# Properties predicted by machine learning for known or invented materials (not first-principles results)

We ran ML-r2SCAN+rVV10 on Cs2ZnPtBr6 (space group I4/mmm) and found that its predicted least direct gap is 1.26 eV.
When Sr3BN3 (space group P4/mmm) is calculated with ML-HSE06, the predicted least direct gap is 1.27 eV.
We ran ML-r2SCAN0 on Na4Hf3O7(O2) (space group P212121, No. 19) and found that its predicted least direct gap is 6.61 eV.
We ran ML-HSE06 on Mg2PbO4 (space group Pnma, No. 62) and found that its predicted least direct gap is 2.57 eV.
When TlZn3TiTa3O14 (space group R-3m, No. 166) is calculated with ML-r2SCAN+rVV10, the predicted least direct gap is 2.04 eV.
When BaGa2CoTe5 (space group I-4, No. 82) is calculated with ML-r²SCAN, the predicted least direct gap is 0.86 eV.
We ran ML-HSE06 on RbBaHfTaTiO8 (space group P1) and found that its predicted least direct gap is 4.06 eV.
When BaTi3O7 (space group Cc, No. 9) is calculated with ML-HSEsol, the predicted least direct gap is 4.22 eV.
When Mg2Sn8Ge3H12O30 (space group P-1, No. 2) is calculated with ML-HSE06, the predicted least direct gap is 4.07 eV.
We ran ML-r²SCAN on Sr3Nd2O6 (space group R-3m) (remark: 4f levels left out) and found that its predicted least direct gap is 3.88 eV.
We ran ML-HSE06 on K2AgAsCl6 (space group R-3, No. 148) and found that its predicted least direct gap is 3.44 eV.
We ran ML-r²SCAN on Sc2NpVS6 (space group P21/c) and found that its predicted least direct gap is 0.53 eV.